Formula  Space group  Case  Functional  Result
CrNiP  P-62m  (11-21) surface  ML-DFT (r2SCAN)  r²SCAN ΔE_ads(N) -0.74 eV
AcIr2Ti4  Pnma  (101) surface  ML-RPBE  ΔE_CO* (RPBE) -2.37 eV
V4Re3  P6/mmm  (0001) surface plane  ML-DFT (r2SCAN)  r²SCAN ΔE_ads(H) -0.99 eV
LaMgB3O7  Cmme  (011) surface plane  an ML model of the study of adsorption in HSE06+D4 (starting from r2SCAN's structures)  O* adsorption energy ΔE_ads (hybrid DFT, HSE06+D4) 2.70 eV
Sc10Al2Co3Ni15Pd10  R3m  (0001) surface  ML-DFT (r2SCAN)  r²SCAN ΔE_ads(Cl) -2.00 eV
YAl3O6  Pc  (10-1) surface  ML-DFT (r2SCAN)  r²SCAN ΔE_ads(N) 1.64 eV
Cu2MnSiSe4  I-42m  (001) surface plane  an ML model of the study of adsorption in HSE06 (starting from r2SCAN's structures)  E_ad of H using HSE06 1.09 eV
Zn2SiPd9  P4/mmm  (001) surface plane  an ML model of the study of adsorption in HSE06+D4 (starting from r2SCAN's structures)  HSE06-D4 adsorption energy of OH 0.27 eV